HoS(100) on top of orthorhombic SrZrO3(010) by ML-r2SCAN+rVV10 → shortest nearest-neighbor distance across the interface 2.29 angstrom
monoclinic Mg-Pd-Sn compound MgPdSn3 (C2/m, no. 12) by ML-r2SCAN → mean ε2 over 800–2500 nm (interband only, no Drude term) 57.5